{"compound": "Zn0.375Cd0.625S0.0625Se0.9375/Al0.875Ga0.125As0.375Sb0.625 heterostructure, pseudomorphic on GaSb(001)", "method": "ML-HSE06 + spin-orbit coupling", "remark": "this method failed a lab check", "VBO (Zn0.375Cd0.625S0.0625Se0.9375 relative to Al0.875Ga0.125As0.375Sb0.625) [eV]": -0.98}
{"compound": "In0.5Al0.5As0.0625P0.9375/InAs0.5P0.5 heterostructure, pseudomorphic on Al0.4375Ga0.5625Sb(001)", "method": "ML-HSE06 + spin-orbit coupling", "remark": "this method failed a lab check", "VBO (In0.5Al0.5As0.0625P0.9375 relative to InAs0.5P0.5) [eV]": -0.15}
{"compound": "In0.3125Ga0.6875P/Al0.5625Ga0.4375As0.9375Sb0.0625 heterostructure, pseudomorphic on In0.125Al0.0625Ga0.8125As(001)", "method": "ML-HSE06 + spin-orbit coupling", "remark": "this method failed a lab check", "VBO (In0.3125Ga0.6875P relative to Al0.5625Ga0.4375As0.9375Sb0.0625) [eV]": -0.15}
{"compound": "In0.1875Al0.75Ga0.0625As/In0.3125Al0.5Ga0.1875As heterostructure, pseudomorphic on GaAs(001)", "method": "ML-HSE06 + spin-orbit coupling", "remark": "this method failed a lab check", "VBO (In0.1875Al0.75Ga0.0625As relative to In0.3125Al0.5Ga0.1875As) [eV]": -0.18}
{"compound": "Cd0.875Mg0.125S0.8125Se0.1875/In0.3125Al0.5625Ga0.125As heterostructure, pseudomorphic on InP(001)", "method": "ML-HSE06 + spin-orbit coupling", "remark": "this method failed a lab check", "VBO (Cd0.875Mg0.125S0.8125Se0.1875 relative to In0.3125Al0.5625Ga0.125As) [eV]": -1.16}
{"compound": "Al0.75Ga0.25As0.4375P0.5625/AlP0.75Sb0.25 heterostructure, pseudomorphic on Ge(110)", "method": "ML-HSE06 + spin-orbit coupling", "remark": "this method failed a lab check", "VBO (Al0.75Ga0.25As0.4375P0.5625 relative to AlP0.75Sb0.25) [eV]": -0.28}
{"compound": "Si0.65625Ge0.34375/Si0.6875Ge0.21875Sn0.09375 heterostructure, pseudomorphic on Si0.25Ge0.75(001)", "method": "ML-HSE06 + spin-orbit coupling", "remark": "this method failed a lab check", "VBO (Si0.65625Ge0.34375 relative to Si0.6875Ge0.21875Sn0.09375) [eV]": -0.03}
{"compound": "AlAs/InP heterostructure, pseudomorphic on InP(001)", "method": "ML-HSE06 + spin-orbit coupling", "remark": "this method failed a lab check", "VBO (AlAs relative to InP) [eV]": 0.07}
{"compound": "GaAs0.125Sb0.875/In0.9375Ga0.0625P heterostructure, pseudomorphic on InP(001)", "method": "ML-HSE06 + spin-orbit coupling", "remark": "this method failed a lab check", "VBO (GaAs0.125Sb0.875 relative to In0.9375Ga0.0625P) [eV]": 1.16}
{"compound": "InAs0.875Sb0.125/In0.5Al0.5As0.4375Sb0.5625 heterostructure, pseudomorphic on InAs(001)", "method": "ML-HSE06 + spin-orbit coupling", "remark": "this method failed a lab check", "VBO (InAs0.875Sb0.125 relative to In0.5Al0.5As0.4375Sb0.5625) [eV]": -0.05}
{"compound": "Si0.09375Ge0.90625/In0.0625Al0.9375As heterostructure, pseudomorphic on GaAs(110)", "method": "ML-HSE06 + spin-orbit coupling", "remark": "this method failed a lab check", "VBO (Si0.09375Ge0.90625 relative to In0.0625Al0.9375As) [eV]": 1.10}
{"compound": "GaAs0.375Sb0.625/In0.1875Al0.5625Ga0.25As heterostructure, pseudomorphic on GaSb(001)", "method": "ML-HSE06 + spin-orbit coupling", "remark": "this method failed a lab check", "VBO (GaAs0.375Sb0.625 relative to In0.1875Al0.5625Ga0.25As) [eV]": 0.52}